Neural-network predictions for materials that may not exist (not first-principles results):

## cubic PbS(100)/orthorhombic perovskite BaTiO3(010) interface
ML-r2SCAN+rVV10 with HSE06 band edges results
valence offset (film less substrate): 2.74 eV

## orthorhombic AlGaN2(100) [wurtzite (11-20)]/trigonal Ho2O2Se(0001) interface
ML-r2SCAN+rVV10 with HSE06 band edges results
remark: 4f levels left out
valence offset (film less substrate): -1.00 eV

## scheelite ZrGeO4(001)/SiO2(001) [I-42d] interface
ML-r2SCAN+rVV10 with HSE06 band edges results
valence offset (film less substrate): 0.41 eV

## I4/mmm BaO2(001) on P21/m HfSe3(001)
ML-r2SCAN+rVV10 with HSE06 band edges results
valence offset (film less substrate): -0.36 eV

## tetragonal SnF4(001)/cubic ZnSe(100) interface, lattice match 2
ML-r2SCAN+rVV10 with HSE06 band edges results
valence offset (film less substrate): -5.23 eV

## rhombohedral NaLuS2(10-14)/tetragonal CuGaS2(110) interface
ML-r2SCAN+rVV10 with HSE06 band edges results
valence offset (film less substrate): -1.13 eV

## orthorhombic Ba3P4(010)/cubic BaSnO3(100) interface
ML-r2SCAN+rVV10 with HSE06 band edges results
valence offset (film less substrate): 2.89 eV

## cubic GaAs(110)/orthorhombic inverse perovskite Sr3SiO(001) interface
ML-r2SCAN+rVV10 with HSE06 band edges results
valence offset (film less substrate): -0.75 eV